Surrogate-model predictions

ML-estimated hybrid DFT (HSE06) predicts that a pair made of substitutional arsenic and substitutional fluorine (As$_\text{Ge}$–F$_\text{Ge}$) in diamond-cubic germanium has a pair binding energy (isolated defects minus complex) for (As$_\text{Ge}$-F$_\text{Ge}$)$^{+}$ from As$_\text{Ge}^{+}$ + F$_\text{Ge}^{0}$ of 1.07 eV.